Predictions of a model fitted to DFT for real and hypothetical materials (not first-principles results).

When purple plague (111)/phosphorene monolayer is calculated with ML-r2SCAN+rVV10 with HSE06 band edges (remark: this method failed a lab check), the electron barrier is 0.42 eV.